| Crystal | Space group | Functional | Ionic contribution to the dielectric constant |
|---|---|---|---|
| ScGa(PO4)2 | I-4m2 | ML-r2SCAN | 7 |
| Mg2As3Br | C2/c | ML-r2SCAN and r2SCAN+rVV10 | 3.9 |
| GaSiHgP3 | P21 | ML-r2SCAN | 3.5 |
| Bi(TeO3)F | Pnma | ML-r2SCAN | 21 |
| KNd2ZnIn3H3S10 | P2221 | ML-r2SCAN | 7 |
| FeGeRuO6 | P-31c | ML-r2SCAN and HSE06 | 19 |
| Rb3AsF6 | R3 | ML-r2SCAN | 6 |
| MnCa2F6 | P42/mnm | ML-r2SCAN+U and HSE06 | 5 |